Task: estimate the ML-r2SCAN result for Ca4SnAs4 (No. 9).
Answer: shear modulus 23.3 GPa

Q: What does ML-r2SCAN give for Hf28Mg2N31 (No. 129)?
A: The shear modulus is 176 GPa.

Task: estimate the ML-r2SCAN result for Ca3La3Zn18Au4 (No. 71).
Answer: shear modulus 27.8 GPa

Q: What does ML-r²SCAN+rVV10 give for TiO(SeO3) (No. 2)?
A: The shear modulus is 37.5 GPa.